Surrogate-model predictions

Compound & Symmetry & Case & Method & Remark & Result \\
\hline
4H-SiC & - & H-Co pair (H$_{\mathrm{i}}$–Co$_{\mathrm{i}}$) & ML-estimated HSE & shallow levels aren't counted & double donor level (+2/+1) above E$_{v}$ 1.11 eV \\
bixbyite Y$_{2}$O$_{3}$ & - & Cu-vacancy pair (Cu$_{\mathrm{i}}$–V$_{\mathrm{O}}$) & ML-predicted HSE & shallow levels aren't counted & acceptor level (0/-1) above E$_{v}$ 4.99 eV \\
HfZrO4 & Pc & P on Hf's site next to interstitial H, an ordered alloy & estimated HSE & shallow levels aren't counted & acceptor level (0/-1) above E$_{v}$ 4.94 eV \\
zincblende CdTe & F$\bar{4}$3m & Li-As pair (LiCd–AsTe) & ML-estimated HSE & shallow levels aren't counted & double acceptor level (-1/-2) above E$_{v}$ 0.67 eV \\
α-quartz SiO$_{2}$ & - & K-Li pair (K$_{\mathrm{i}}$–Li$_{\mathrm{Si}}$) & ML-estimated HSE & shallow levels aren't counted & double acceptor level (-1/-2) above E$_{v}$ 3.94 eV \\
zincblende GaAs & - & Y-Cu pair (YGa–CuGa) & ML-estimated HSE & shallow levels aren't counted & double acceptor level (-1/-2) above E$_{v}$ 0.51 eV \\
cubic diamond (C) & - & H-Zn pair (H$_{\mathrm{i}}$–Zn$_{\mathrm{C}}$) & ML-estimated HSE & shallow levels aren't counted & acceptor level (0/-1) above E$_{v}$ 1.52 eV \\
monoclinic HfO$_{2}$ & - & Cr-W pair (Cr$_{\mathrm{i}}$–W$_{\mathrm{Hf}}$) & surrogate HSE & shallow levels aren't counted & transition level (+6/+5) above E$_{v}$ 0.73 eV \\
c-Si & - & Sc-Bi pair (ScSi–BiSi) & ML-predicted HSE & shallow levels aren't counted & donor level (+1/0) above E$_{v}$ 0.02 eV \\
beta-Ga$_{2}$O$_{3}$ & - & Ga-Li pair (Ga$_{\mathrm{i}}$–Li$_{\mathrm{Ga}}$) & ML-estimated HSE & shallow levels aren't counted & triple donor level (+3/+2) above E$_{v}$ 0.27 eV \\
θ-Al2O3 & C2/m & Cu on Al's site next to W on Al's site & ML-predicted HSE & shallow levels aren't counted & double donor level (+2/+1) above E$_{v}$ 1.87 eV \\
alpha-quartz GeO2 & P3121 & Ba on Ge's site next to N on O's site & ML-predicted HSE & shallow levels aren't counted & double donor level (+2/+1) above E$_{v}$ 1.33 eV \\
diamond-cubic Ge & Fd-3m & I on Ge's site next to interstitial O & ML-HSE & shallow levels aren't counted & triple donor level (+3/+2) above E$_{v}$ 0.23 eV \\
CaF2 & Fm-3m & Ag on Ca's site next to Ge on Ca's site & ML-HSE & shallow levels aren't counted & transition level (+1/-1) above E$_{v}$ 5.13 eV \\
monoclinic ZrO$_{2}$ & - & N-Be pair (NO–BeZr) & ML-estimated HSE & shallow levels aren't counted & transition level (0/-3) above E$_{v}$ 2.71 eV \\
beta-Si$_{3}$N$_{4}$ & - & Mn-B pair (Mn$_{\mathrm{i}}$–B$_{\mathrm{Si}}$) & ML-predicted HSE & shallow levels aren't counted & double acceptor level (-1/-2) above E$_{v}$ 5.6 eV \\